Surrogate-model predictions

Within ML-predicted HSE06, C on N's site next to interstitial N in wurtzite GaN (P63mc) is found to have a binding energy (positive if they attract) (C_N(+1) + N_i(+2) → C_N–N_i(+3)) of 3.26 eV.

The O-S pair (O_Si–S_C) in 4H-SiC was studied in ML-HSE06, where its binding energy (positive if they attract) (between neutral defects) equals 3.88 eV.

Co_i migration in ordered zincblende Si0.5Ge0.5 (+1 charge state) was studied in surrogate HSE06, where its migration barrier equals 0.62 eV.

Within ML-estimated HSE06, the C-O pair (C_P–O_P) in cubic GaP (remark: shallow levels aren't counted) is found to have a transition level above valence band (-1/-2) of 1.77 eV.

Within ML-HSE06, the Mg-Ni pair (Mg_B–Ni_i) in BN (F-43m, cubic) (remark: shallow levels aren't counted) is found to have a transition level above valence band (0/-1) of 4.06 eV.

Within ML-predicted HSE06, the C-I pair (C_Si–I_N) in β-Si3N4 (P63/m, hexagonal) (remark: shallow levels aren't counted) is found to have a transition level above valence band (+2/+1) of 2.54 eV.

Pd_i migration in rocksalt MgO (+1 charge state) was studied in ML-estimated HSE06, where its migration barrier equals 0.46 eV.

Within ML-HSE06, the Be-Sc pair (Be_Hf–Sc_Hf) in monoclinic HfO2 (P21/c, monoclinic) (remark: shallow levels aren't counted) is found to have a transition level above valence band (-1/-3) of 1.81 eV.

The F-Sr pair (F_O–Sr_Al) in corundum (Al2O3) was studied in estimated HSE06 (remark: shallow levels aren't counted), where its transition level above valence band (+2/+1) equals 0.44 eV.

Zr_i migration in tetragonal SnO (+2 charge state) was studied in estimated r2SCAN, where its migration barrier equals 1.18 eV.

Within ML-estimated HSE06, the P-Te pair (P_Ge–Te_Ge) in alpha-Ge is found to have a binding energy (positive if they attract) (P_Ge(+1) + Te_Ge(+2) + 2 e⁻ → P_Ge–Te_Ge(+1)) of 0.33 eV.

Within surrogate HSE06, the C-Ge pair (C_Y–Ge_Y) in cubic Y2O3 (Ia-3, cubic) is found to have a binding energy (positive if they attract) (C_Y(-3) + Ge_Y(-2) → C_Y–Ge_Y(-5)) of 0.58 eV.